Formula & Space group & Method & Result \\
\hline
Tl6OI4 & P4/mnc & ML-HSE06 & optical dielectric constant 6.46 \\
La(AlF4)3 & P63/m & ML-HSE06 & optical dielectric constant 1.98 \\
BiNbO4 & Cmc21 & ML-HSE06 & optical dielectric constant 5.37 \\
Li3V4Ag9O16 & P-6 & ML-r2SCAN & clamped-ion permittivity ε_∞ computed with the r2SCAN functional 5.19 \\
Ag2BeSnS4 & I-4 & ML-r²SCANh & optical dielectric constant 6.13 \\
AgGaCr4Se8 & F-43m & ML-HSE06 & optical dielectric constant 9.7 \\
MgBe2Ga2N4 & P-3m1 & ML-r2SCAN & clamped-ion permittivity ε_∞ computed with the r2SCAN functional 5.08 \\
RaY2Te4 & Pnma & ML-r2SCAN & clamped-ion permittivity ε_∞ computed with the r2SCAN functional 7.34 \\
Ba3Ca4(BO3)3F5 & P63mc & ML-HSE06 & optical dielectric constant 2.74 \\
Cu2ZnAl3PS5 & P-4 & ML-HSE06 & optical dielectric constant 5.76 \\
Dy3AgSiS7 & P63 & ML-HSE06 & optical dielectric constant 6.53 \\
ordered SrTe0.2Se0.8 & I4/m & ML-HSE06 & optical dielectric constant 4.80 \\
C17H15NS & P-1 & ML-r2SCAN & clamped-ion permittivity ε_∞ computed with the r2SCAN functional 3.17 \\
CdGa3SiSb5 & P21 & ML-r2SCAN & clamped-ion permittivity ε_∞ computed with the r2SCAN functional 15.2 \\
C7H7IN2O & C2/c & ML-HSE06 & optical dielectric constant 3.17 \\
BaZnOS & Pca21 & ML-HSE06 & optical dielectric constant 4.31 \\
Nb3AsP2O15 & Pna21 & ML-HSE06 & optical dielectric constant 3.44 \\
Sr3PO6 & Cmc21 & ML-HSE06, on the structure from r²SCAN & optical dielectric constant 3.29 \\
Cu2ZnGeSe2Te2 & C2 & ML-HSE06 & optical dielectric constant 10.5 \\
CdCaScNbO6 & F-43m & ML-PBE0 & optical dielectric constant 4.44 \\
Sc3Ga3Cu2SiTe12 & C2221 & ML-r²SCAN+rVV10 and HSE06 & optical dielectric constant 9.9 \\
Sr2Ni(BO3)2 & P-1 & ML-r²SCAN+U and HSE06 & optical dielectric constant 3.07 \\
Sr3Fe3I5Br10 & Pmm2 & ML-HSE06, on the structure from r²SCAN+U & optical dielectric constant 3.70 \\
Li5SbO5 & C2/m & ML-r2SCAN & clamped-ion permittivity ε_∞ computed with the r2SCAN functional 3.12 \\